* Ge4Te3S (R3m, no. 160): ML-HSE ε∞ 29.3
* BaFeTeN6 (P312): ML-r2SCAN+U and HSE06 ε∞ 5.93
* SrMg14NiO16 (Pmmm): ML-HSE ε∞ 3.15
* BaBiSbO6 (P-31c, no. 163): ML-r²SCAN ε∞ 3.72
* Ba3ZrCuTe2O8 (P1): ML-HSE ε∞ 4.89
* Ca2(O2)(OH)2 (C2/m, no. 12): ML-PBEsol+U ε∞ 2.97
* CaMgAl8Se14 (R-3): ML-HSE ε∞ 5.79
* SeNP4 (P21/m): ML-HSE ε∞ 7.01
* bismuth chromium oxide Bi4Cr2O11 (P-1, no. 2): ML-HSE ε∞ 5.95
* potassium tetratitanate (C2/m, no. 12): ML-r²SCAN ε∞ 4.06
* CsHgSb (Pbca): ML-HSE06, on the structure from r2SCAN high-frequency dielectric constant (HSE06) 8.5
* Ba2YAsO6 (P-1, no. 2): ML-r2SCANh ε∞ 3.89
* K8NaAg7Y8Cl40 (C2): ML-r²SCAN high-frequency dielectric constant ε∞ (r2SCAN) 2.79
* CaMgO2 (Pnma): ML-r²SCAN high-frequency dielectric constant ε∞ (r2SCAN) 3.31
* KTe2Se2N7 (Cc): ML-r2SCAN+U+rVV10 and HSE06 ε∞ 5.12
* Sr3(AlO3)As (P-1, no. 2): ML-HSE ε∞ 4.51
* Ba2GaO2N (Cmc21, no. 36): ML-r²SCAN ε∞ 4.64
* calcium magnesium oxide Ca3MgO4 (I-43m, no. 217): ML-r²SCAN high-frequency dielectric constant ε∞ (r2SCAN) 3.46
* copper(II) aluminate (I41/amd, no. 141): ML-HSE06, on the structure from r2SCAN+U ε∞ 3.61
* barium calcium tin sulfide Ba2Ca2SnS5 (P-1, no. 2): ML-r²SCAN ε∞ 5.63
* cesium lead oxide Cs4PbO4 (P-1, no. 2): ML-HSE ε∞ 3.18
* calcium cadmium telluride CaCdTe2 (C222, no. 21): ML-r²SCAN high-frequency dielectric constant ε∞ (r2SCAN) 6.15
* Sr4N2AtBr (R-3m): ML-r2SCAN and r2SCAN+rVV10 ε∞ 4.94
* Ga3NO6 (C2, no. 5): ML-r²SCAN high-frequency dielectric constant ε∞ (r2SCAN) 3.67
* cesium manganese copper fluoride Cs2MnCuF6 (P1, no. 1): ML-r2SCAN+U and HSE06 ε∞ 2.45
* Ag2ZnGeTe4 (R32, no. 155): ML-r²SCAN ε∞ 12.0
* sodium lead iodide Na2Pb3I8 (P3221, no. 154): ML-r2SCAN and r2SCAN+rVV10 ε∞ 4.96
* Y2SiO5 (C2): ML-HSE ε∞ 3.22
* nickel chromium oxide Ni3Cr4O9 (C2/c, no. 15): ML-HSE06, on the structure from r2SCAN+U ε∞ 4.90
* scandium sodium oxide ScNaO2 (R-3m, no. 166): ML-HSE ε∞ 3.38
* barium calcium scandium oxide BaCa3Sc4O10 (Ima2, no. 46): ML-r²SCAN ε∞ 3.98
* Y(SeO3)F (P-1, no. 2): ML-HSE ε∞ 2.82